Approximate values from a learned model

Formula	Symmetry	Case	Functional	Remark	Result
Hf3Ge2(111) on Mg2SiO4(100)	-	-	ML-r2SCAN+rVV10	this method failed a lab check	work of separation 1.51 J/m²
crystalline Ru3Ti on amorphous ZrO2	-	-	ML-r2SCAN meta-GGA	a learned potential made the glass	unrelaxed work of separation 3.15 J/m²
Sc(0001)/ilmenite-type MgTiO3(10−14) interface	-	-	ML-r2SCAN+rVV10	this method failed a lab check	work of separation 2.55 J/m²
rhombohedral C2HfMo	R-3m	(0001) facet	an ML model of the study of adsorption in HSE06 (starting from r2SCAN's structures)	-	adsorption energy of H by HSE06 -0.98 eV